Fr₃BaCoGe₄O₁₂ (112̄0) (P3m1, #156)
functional: ML-r²SCAN+rVV10
valence band maximum below the vacuum level: 5.0 eV

TbHf₂GeB (P4mm, #99)
functional: ML-DFT (r2SCAN)
electrical resistivity at 300 K: 34 μΩ cm

amorphous N47Si30C23 at 2.584 g/cm³
functional: ML-r²SCAN+rVV10
remark: a learned potential made the glass
Young modulus: 200 GPa

GaAlP2 (I-42d), interstitial P, in the growth that favours it most
functional: ML-r²SCAN with HSE06 band edges
remark: further charges may be stable
formation energy for E_F in the middle of the band gap: 3.6 eV

tetragonal PbTiO₃(210)/monoclinic As₂Te₃(001) heterojunction
functional: ML-r²SCAN+rVV10 with HSE06 band edges
valence band offset E_v(PbTiO₃) − E_v(As₂Te₃): -1.2 eV

PdCu₅Ag₆ (Immm, #71)
functional: ML-DFT (r2SCAN)
estimated energy band gap: 0.0 eV

a-AlSiTaOx (Al:Si:Ta = 69:20:11)
functional: ML-DFT (r2SCAN)
remark: a learned potential made the glass
energy of formation: -3.1 eV per atom

LuVO4 (I41/amd), F on O's site
functional: ML-r²SCAN with HSE06 band edges
remark: further charges may be stable
(+/0) level relative to the valence band maximum: 3.3 eV

Cu₃VS₄ (P4̄3m, #215), interstitial copper, optimal growth conditions for forming the defect
functional: ML-r²SCAN+rVV10 with HSE06 band edges
remark: further charges may be stable
formation energy for E_F in the middle of the band gap: 0.7 eV

β-Al1.5In0.5O3/β-In0.25Ga1.75O3 on β-AlGaO3(001)
functional: an ML model of a dielectric-dependent hybrid with spin–orbit coupling
remark: this method failed a lab check
valence band offset E_v(β-Al₁.₅In₀.₅O₃) − E_v(β-In₀.₂₅Ga₁.₇₅O₃): -0.2 eV

ordered Na₀.₂₅Li₀.₇₅Al₂ (Amm2, #38)
functional: ML-r²SCAN+rVV10
modulus of elasticity in shear: 34 GPa

a-SrGeAlOx (Sr:Ge:Al = 58:38:4)
functional: ML-DFT (r2SCAN)
remark: a learned potential made the glass
estimated E_g (with band tails): 3.6 eV